Calculated results with some random noise added

monoclinic HfO2, one S atom in place of a host O atom adjacent to Y substituting for Hf by approximate HSE06 (remark: the host may rearrange around S_O–Y_Hf(+5); S_O–Y_Hf(+5) may not be converged; a level of S_O–Y_Hf may be missing) -> distance of the +5/+3 level below the conduction band 4.11 eV